Estimates from a network trained on simulations for real and hypothetical materials (not first-principles results).

[ML-HSE06+SOC] In0.375Ga0.625As0.25P0.75/GaAs0.875Sb0.125 on InP(001) (remark: this method failed a lab check): CBO (GaAs0.875Sb0.125 − In0.375Ga0.625As0.25P0.75) = -0.20 eV
[ML-HSE06+SOC] interface of In0.1875Al0.125Ga0.6875As with In0.3125Al0.5Ga0.1875P, (001) orientation, at the in-plane lattice constant of GaP (remark: this method failed a lab check): CBO (In0.3125Al0.5Ga0.1875P − In0.1875Al0.125Ga0.6875As) = -0.12 eV
[ML-HSE06+SOC] GaAs0.75Sb0.25/Al0.3125Ga0.6875As on In0.25Ga0.75As(001) (remark: this method failed a lab check): CBO (Al0.3125Ga0.6875As − GaAs0.75Sb0.25) = 0.20 eV
[ML-HSE06+SOC] interface of InxGa1−xAs (x = 0.875) with InxAl1−xP (x = 0.75), (110) orientation, at the in-plane lattice constant of Al0.8125Ga0.1875P (remark: this method failed a lab check): CBO (In0.75Al0.25P − In0.875Ga0.125As) = 0.59 eV